Compound, Space group, Theory, Remark, Result
amorphous Zr0.75Hf0.25O1.48N0.35, -, ML-r2SCAN+rVV10, a learned potential made the glass, mass density ρm 6.61 g/cm3
tetragonal Tm3UPt12, "P4/mmm, No. 123", ML-r²SCAN, -, E_f -1.09 eV atom⁻¹
"amorphous Al2O3–SiO2–Ta2O5 (46.2 mol% Al2O3, 46.2 mol% SiO2, 7.7 mol% Ta2O5)", -, ML-r²SCAN, a learned potential made the glass, ΔE_form -3.03 eV atom⁻¹
"GaAs0.25Sb0.75/In0.3125Al0.6875As0.5625Sb0.4375 interface, strained to InP (001)", -, ML-HSE06+SOC, this method failed a lab check, hole barrier from GaAs0.25Sb0.75 into In0.3125Al0.6875As0.5625Sb0.4375 0.49 eV